Estimated by a model fitted to DFT

orthorhombic Ir$_{2}$Si (010) with a hexagonal Ti (0001) overlayer by ML-r2SCAN+rVV10 → interface separation energy 5.78 J/m²
P-3m1 Ni2In3(10-10) on C2/m MgV2O6(10-1) by ML-r2SCAN+rVV10 (remark: this method failed a lab check: work of separation) → interface separation energy 0.85 J/m²
hexagonal Ni$_{3}$N (11$\bar{2}$1) with a bcc Mo (100) overlayer by ML-r2SCAN+rVV10 → interface separation energy 4.61 J/m²
tetragonal Pt$_{3}$Ge (101) with a fcc Rh (110) overlayer by ML-r2SCAN+rVV10 → interface separation energy 3.88 J/m²
P63/mmc Er(10-10) on P-3m1 Ba3MgNb2O9(01-11) by ML-r2SCAN+rVV10 (remark: this method failed a lab check: work of separation) → interface separation energy 2.72 J/m²
cubic Cu$_{3}$TaS$_{4}$ (110) with a rhombohedral NiS (02$\bar{2}$1) overlayer by ML-r2SCAN+rVV10 (remark: this method failed a lab check: work of separation) → interface separation energy 0.7 J/m²
orthorhombic Te$_{2}$SO$_{7}$ (010) with a fcc Co (100) overlayer by ML-r2SCAN+rVV10 (remark: this method failed a lab check: work of separation) → interface separation energy 0.43 J/m²
rhombohedral Th$_{3}$N$_{4}$ (0001) with a tetragonal SnO$_{2}$ (100) overlayer by ML-r2SCAN+rVV10 → interface separation energy 2.09 J/m²
anti-Ruddlesden–Popper Ca$_{4}$Bi$_{2}$O (001) with a tetragonal Hf$_{2}$Si (001) overlayer by ML-r2SCAN+rVV10 (remark: this method failed a lab check: work of separation) → interface separation energy 1.55 J/m²
cubic LaSn$_{3}$ (100) with a fcc Ag (111) overlayer by ML-r2SCAN+rVV10 → interface separation energy 1.55 J/m²
fcc Ag (111) with a monoclinic ZrTe$_{3}$ (001) overlayer by ML-r2SCAN+rVV10 → interface separation energy 0.95 J/m²
hexagonal Ta$_{3}$AlC$_{2}$ (0001) with a D03 LaMg$_{3}$ (100) overlayer by ML-r2SCAN+rVV10 → interface separation energy 2.56 J/m²